Estimates for ideal, clean interfaces

1. WTe2(001)/BeP2(11-1) junction: surrogate r2SCAN+rVV10 (remark: this method failed a lab check: work of separation) work of separation (WoS) 0.33 J/m^2
2. P63/mmc Hf(10-10) on Ibam Ti6Ge5(010): surrogate r2SCAN+rVV10 work of separation (WoS) 3.61 J/m^2
3. Y-terminated YB2(11−21)–Cr(110) interface: surrogate r2SCAN+rVV10 (remark: this method has passed no lab check, and failed one on pairs that react) interfacial cleavage energy 2.36 J/m^2
4. Co2Si(001)/Al(100) junction: surrogate r2SCAN+rVV10 work of separation (WoS) 3.5 J/m^2
5. P63/mmc Zr(0001) on P4/nmm BiOBr(001): surrogate r2SCAN+rVV10 (remark: this method failed a lab check: work of separation) work of separation (WoS) 1.01 J/m^2
6. YRh2(111)/Ta(111) junction: surrogate r2SCAN+rVV10 work of separation (WoS) 4.26 J/m^2
7. KI(100)/TmOI(001) junction: surrogate r2SCAN+rVV10 work of separation (WoS) 0.17 J/m^2
8. Al(001) on TiO2-ended SrTiO3(001) (cubic perovskite structure): surrogate r2SCAN+rVV10 (remark: this method failed a lab check: a work of adhesion's change between two substrates) interfacial cleavage energy 1.19 J/m^2